* Mg5PtSb3 [P63/mcm]: ML-r2SCAN meta-GGA rms Fermi velocity 5.46 ×10⁵ m/s
* Mg2Zr2Ir3 [R-3m]: ML-r2SCAN meta-GGA plasmonic quality −ε1/ε2 at 633 nm 0.08
* SrFeCr(AsO4)2 [P-1], temperature: 300 K: ML-r²SCAN+U isochoric heat capacity 2.38 MJ/(m³ K)
* ScNb10Al8Si8C25 [Fmmm]: ML-r2SCAN meta-GGA Debye temperature 868 K